Neural-network predictions for possibly hypothetical materials.

* RbCO2N5 (space group #9): ML-r2SCAN meta-GGA static dielectric constant κ 4.4
* Ti3CO (space group #15): ML-r2SCAN meta-GGA estimated band gap 0.0 eV